BHO2 (P21, #4), vacancy-mediated O self-diffusion, ion charge: -2, path: the easiest by ML-HSE06 on a learned potential's paths → diffusion energy barrier 0.96 eV
CrMgRu2 (Fm-3m, #225) by ML-r2SCAN → plasma frequency ωp 3.07 eV
GeMg3N4Sr (P42/m, #84), N-on-Sr antisite defect (N_Sr) by ML-DD-RSH-CAM (remark: further charges may be stable) → trap level Et − Ev (0/−) 1.95 eV
Ca3Ge2O14Si2Sr3 (Immm, #71) by ML-r2SCAN → estimated bandgap energy 3.70 eV
Cd3Hg5Mg2O2S5Se3 (P-1, #2), Cd vacancy (V_Cd) by ML-r2SCAN with HSE06 band edges (remark: further charges may be stable) → trap level Et − Ev (0/−) 0.66 eV
Lu3S2Se2 (C2/m, #12) by ML-r2SCAN → electron-phonon resistivity at 300 K 33.5 μΩ·cm
Bi4GeSr2 (Cm, #8) by ML-r2SCAN+rVV10 → plasma frequency ωp 2.34 eV
Pd(111) on MoB2(01−12) (rhombohedral MoB2 structure) by ML-r2SCAN+rVV10 (remark: this method failed a lab check) → work of separation 3.98 J m⁻²
RhCu6Si4 (P-6m2), (20-21) surface by ML-r2SCAN → r²SCAN adsorption energy of C 3.08 eV
Ga2InSn3 (Fmmm, #69) by ML-r2SCAN+rVV10 → bulk modulus B 53 GPa
AlGeIn3LiSb3 (P21, #4), P atom occupying an Al lattice site (P_Al) by ML-HSE06 (remark: further charges may be stable) → trap level Et − Ev (+/0) 0.50 eV
LaNiRu (Imma, #74), (213)-oriented surface by ML-r2SCAN → WF 2.99 eV
Ge2O8Sr3Zn (P-3m1, #164) by ML-r2SCAN → estimated bandgap energy 3.99 eV
Ca3Bi2O (Cmcm) by ML-r2SCAN+rVV10 → bulk modulus B 46.1 GPa
Ta3Sb/diamond (111) by ML-r2SCAN with HSE06 band edges (remark: this method failed a lab check) → Schottky barrier height for electrons 4.02 eV
CsNb3O8 (Cmcm, #63) by ML-r2SCAN+rVV10 → shear modulus 24.8 GPa